# Values estimated by a neural network for materials that may not exist (not simulated directly)

formula & symmetry & theory & formation energy per atom [eV per atom] \\
\hline
La$_{3}$MgGa$_{2}$ & P4/mmm, tetragonal & ML-r2SCAN & -0.44 \\